The room-temperature ML-estimated melting temperature T_m in Nd4O9Rb6 is 2656 kelvins.

The room-temperature ML-estimated melting temperature T_m in HgCu3 is 999 kelvins.

The room-temperature ML-estimated melting temperature T_m in P2InAgAu6 is 800 kelvins.

The room-temperature ML-estimated melting temperature T_m in LaTeBr is 1535 kelvins.

The room-temperature ML-estimated melting temperature T_m in CsBaF3 is 1336 kelvins.